Learned estimates of DFT results for real and hypothetical materials.

| Formula | Symmetry | Case | Theory | Remark | Result |
|---|---|---|---|---|---|
| AgPdAuO4 | P2/m | - | ML-HSE06 hybrid DFT | - | estimated E_gap 0.82 eV |
| NaBiTeAs3O12 | P-1 | - | ML-r2SCAN meta-GGA | - | hole effective mass m_h* 5.7 m_0 |
| interface between Ga0.6Hf0.4O1.46N0.16 and GaN | - | - | ML-r2SCAN with hybrid band edges | a learned potential made the glass; this method failed a lab check | conduction band lineup (Ga0.6Hf0.4O1.46N0.16 measured from GaN) 1.06 eV |
| Sr0.44Si0.42Al0.14O1.49 glass | - | - | an ML model of a learned potential | - | mass per unit volume 3.46 g/cc |
| Ni7Pd2 | Cmmm | - | ML-r2SCAN meta-GGA | - | plasma frequency 6.04 eV |
| interface between Sc0.9Al0.1O1.5 and Ge | - | - | ML-r2SCAN with hybrid band edges | a learned potential made the glass; this method failed a lab check | conduction band lineup (Sc0.9Al0.1O1.5 measured from Ge) 2.71 eV |
| Ba3TiSe5 | R-3c | T = 300 K | ML-r2SCAN+rVV10 | - | k_L (no isotope scattering) 0.87 W/m·K |
| crystalline HfAlN2/Al2O3 stack | - | - | ML-r2SCAN meta-GGA | a learned potential made the glass; this method failed a lab check | Φ_m,eff 3.43 eV |
| AgSbTeS3 | P21/m | neutral sulfur vacancy, in the sulfur-rich limit | ML-r2SCAN meta-GGA | - | defect formation energy 0.67 eV |
| Mg2BeZnCd2Te6 | Cm | - | ML-r2SCAN+rVV10 | - | shear modulus 17.3 GPa |
| I41/amd WB (001) deposited on Fd-3m Si (100) | - | - | ML-r2SCAN+rVV10 | this method failed a lab check | work of separation W_sep 2.81 J/m^2 |
| Pd2Ta5Mo2N6 | P3m1 | - | ML-r2SCAN+rVV10 | - | estimated E_gap 0.00 eV |
| NaLiCu4P2S8 | Pbcm | - | ML-r2SCAN meta-GGA | - | static dielectric constant 9.5 |
| Cs2TlAlF6 | Fm-3m | - | ML-r2SCAN meta-GGA | - | ΔH_f -3.21 eV/atom |
| I41/a SrWO4 (001)/F-43m InP (100) interface | - | - | ML-r2SCAN+rVV10 with HSE06 band edges | - | valence band lineup (SrWO4 measured from InP) -3.87 eV |
| P63/mmc Ti2AlC(0001) on P63/mmc YSF(0001) | - | - | ML-r2SCAN+rVV10 | this method failed a lab check | work of separation W_sep 1.89 J/m^2 |